Estimates from a network trained on simulations for real and hypothetical materials.

formula & symmetry & case & functional & E_f (close antisite pair) [eV] \\
\hline
InHgCu2Te4 & #121 & Cu_Hg–Hg_Cu double antisite, charge: 0 & ML-r²SCAN+rVV10 & 0.1 \\